Formula & Symmetry & System & Theory & Surface energy [J/m2] \\
\hline
Mg2WSi2 & P4/mbm & (301) surface & ML-r2SCAN & 1.36 \\